Estimates for ideal, clean interfaces

{"compound": "ditungsten boride (101) with a CuPd(110) overlayer", "method": "surrogate r2SCAN+rVV10", "remark": "this method has passed no lab check, and failed one on pairs that react", "work of separation (WoS) [J/m^2]": 4.3}
{"compound": "tantalum hemicarbide (01-11) with a pentatungsten trisilicide (101) overlayer", "method": "surrogate r2SCAN+rVV10", "work of interfacial separation [J/m^2]": 4.7}
{"compound": "hexagonal molybdenum disulfide (0001) with an iridium(111) overlayer", "method": "surrogate r2SCAN+rVV10", "remark": "this method failed a lab check: work of separation", "work of interfacial separation [J/m^2]": 1.4}
{"compound": "P6/mmm ThNi2(0001) on I-42d AgAlSe2(101)", "method": "surrogate r2SCAN+rVV10", "remark": "this method failed a lab check: work of separation", "work of interfacial separation [J/m^2]": 1.9}
{"compound": "hafnium trisulfide (001) with a titanium monosilicide (210) overlayer", "method": "surrogate r2SCAN+rVV10", "remark": "this method failed a lab check: work of separation", "work of interfacial separation [J/m^2]": 1}
{"compound": "silicon(110) with a TaIr3(110) overlayer", "method": "surrogate r2SCAN+rVV10", "remark": "this method failed a lab check: work of separation", "work of interfacial separation [J/m^2]": 5.1}
{"compound": "aluminum antimonide (110) with a thorium diselenide (100) overlayer", "method": "surrogate r2SCAN+rVV10", "work of interfacial separation [J/m^2]": 0.5}
{"compound": "Cmcm BaPd(010) on R-3m Ba2PCl(10-14)", "method": "surrogate r2SCAN+rVV10", "remark": "this method failed a lab check: work of separation", "work of interfacial separation [J/m^2]": 0.8}
{"compound": "SrHg(100) with a titanium aluminide (110) overlayer", "method": "surrogate r2SCAN+rVV10", "work of interfacial separation [J/m^2]": 2.1}
{"compound": "Fm-3m ThGe(100) on I4/mmm In(110)", "method": "surrogate r2SCAN+rVV10", "work of interfacial separation [J/m^2]": 1.3}
{"compound": "strontium sulfide (100) with a vanadium dihydride (110) overlayer", "method": "surrogate r2SCAN+rVV10", "remark": "this method failed a lab check: work of separation", "work of interfacial separation [J/m^2]": 1.1}
{"compound": "BaAg2(011) with a Ti3O(10-10) overlayer", "method": "surrogate r2SCAN+rVV10", "work of interfacial separation [J/m^2]": 1.7}